crystal; space group; system; method; remark; result
monolayer MoTe2 on Td-WTe2; -; -; ML-r2SCAN+rVV10 with HSE06 band edges; this method failed a lab check; electron barrier 0.97 eV
amorphous Te-Sb-Al-Se (18 at.% Sb, 17 at.% Al and 7 at.% Se, balance Te); -; -; an ML model of a learned potential; -; density 5.29 g/cm³
Y3Mg3CuSi2; P-62m, hexagonal; -; ML-r²SCAN; -; formation energy -0.54 eV per atom
Ga4In2O9(11-20); P-3c1, trigonal; -; ML-r²SCAN; -; adsorption energy of H by r2SCAN -0.76 eV
Pa-3 MgTe2(110) on F-43m InAs(110); -; -; ML-r2SCAN+rVV10; this method failed a lab check; work of separation 0.76 J/m²
SmSF; Pnma; -; ML-r²SCAN; without LO-TO splitting; highest zone-center phonon 400 cm⁻¹
ZnCo2Se4; C2/m; -; ML-r²SCAN; -; predicted band gap 0.00 eV
Rb6Hf3In2Ag6Te14; P-1, triclinic; at 300 kelvin; ML-r²SCAN; -; isotopically pure lattice thermal conductivity 0.278 W/(m K)